Estimates for ideal, clean interfaces

We ran ML-estimated r2SCAN+rVV10 on cubic cobalt disilicide (110) on top of cubic hafnium dodecaboride (111) and found that its work of separation W_sep is 4.07 J/m2. We ran ML-estimated r2SCAN+rVV10 on cubic niobium-germanium (111) on top of cubic platinum (111) and found that its work of separation W_sep is 4.93 J/m2. When cubic NdCd (111) on top of hexagonal hafnium diboride (0001) is calculated with ML-estimated r2SCAN+rVV10, the work of separation W_sep is 4.11 J/m2. When cubic aluminum (111) on top of cubic YPd3 (100) is calculated with ML-estimated r2SCAN+rVV10, the work of separation W_sep is 3.96 J/m2. We ran ML-estimated r2SCAN+rVV10 on monoclinic Sr2Ru3O10 (10-1) on top of orthorhombic Ir3Si4 (100) and found that its work of separation W_sep is 3.68 J/m2. When cubic tantalum nitride (100) on top of hexagonal Ta4AlC3 (0001) is calculated with ML-estimated r2SCAN+rVV10, the work of separation W_sep is 3.8 J/m2. When cubic lithium hydride (100) on top of rhombohedral NaHoS2 (10-11) is calculated with ML-estimated r2SCAN+rVV10, the work of separation W_sep is 0.39 J/m2. We ran ML-estimated r2SCAN+rVV10 on Pm-3m CoAl(110) on Pnma GdScO3(100) (remark: this method failed a lab check: work of separation) and found that its work of separation W_sep is 1.51 J/m2. We ran ML-estimated r2SCAN+rVV10 on Fm-3m LaS(100) on I-42d MgSiAs2(110) (remark: this method failed a lab check: work of separation) and found that its work of separation W_sep is 1.31 J/m2. We ran ML-estimated r2SCAN+rVV10 on rhombohedral cadmium chloride (0001) on top of tetragonal SrZnF4 (112) and found that its work of separation W_sep is 0.36 J/m2. We ran ML-estimated r2SCAN+rVV10 on cubic diiridium phosphide (100) on top of cubic niobium (110) and found that its work of separation W_sep is 6.7 J/m2. We ran ML-estimated r2SCAN+rVV10 on the interface between zirconium (0001) and bismuth oxide (010) (bismite structure) (remark: this method failed a lab check: a work of adhesion's change between two substrates) and found that its work of separation W_sep is 3.55 J/m2. When tetragonal Hf3Si2 (100) on top of tetragonal Na4OI2 (001) is calculated with ML-estimated r2SCAN+rVV10 (remark: this method failed a lab check: work of separation), the work of separation W_sep is 0.51 J/m2. We ran ML-estimated r2SCAN+rVV10 on the interface between gallium (010) and Ti-terminated calcium titanate (010) (orthorhombic perovskite structure) (remark: this method failed a lab check: a work of adhesion's change between two substrates) and found that its work of separation W_sep is 0.89 J/m2. When tetragonal zirconium silicon sulfide (001) on top of monoclinic niobium diarsenide (20-1) is calculated with ML-estimated r2SCAN+rVV10, the work of separation W_sep is 0.7 J/m2. We ran ML-estimated r2SCAN+rVV10 on cubic niobium (110) on top of cubic rubidium bromide (100) (remark: this method failed a lab check: work of separation) and found that its work of separation W_sep is 0.37 J/m2. When trigonal zirconium ditelluride (0001) on top of cubic holmium nitride (100) is calculated with ML-estimated r2SCAN+rVV10 (remark: this method failed a lab check: work of separation), the work of separation W_sep is 0.47 J/m2. We ran ML-estimated r2SCAN+rVV10 on cubic zirconium dodecaboride (110) on top of cubic chromium (100) and found that its work of separation W_sep is 5.56 J/m2. When cubic Ti3InN (111) on top of orthorhombic Cu3Al (100) is calculated with ML-estimated r2SCAN+rVV10, the work of separation W_sep is 3.25 J/m2. We ran ML-estimated r2SCAN+rVV10 on cubic cobalt (110) on top of cubic MgRh2O4 (110) (remark: this method failed a lab check: work of separation) and found that its work of separation W_sep is 2.79 J/m2. When hexagonal Zr5Al3C (10-10) on top of tetragonal lanthanum copper oxysulfide (001) is calculated with ML-estimated r2SCAN+rVV10 (remark: this method failed a lab check: work of separation), the work of separation W_sep is 2.48 J/m2. We ran ML-estimated r2SCAN+rVV10 on hexagonal YCo5 (0001) on top of trigonal Ni2In3 (01-11) and found that its work of separation W_sep is 3.03 J/m2. When I41/a ZrGeO4(112) on I41/amd TbVO4(100) is calculated with ML-estimated r2SCAN+rVV10, the work of separation W_sep is 1.71 J/m2. We ran ML-estimated r2SCAN+rVV10 on tetragonal CuAu (110) on top of cubic lanthanum (111) and found that its work of separation W_sep is 2.83 J/m2.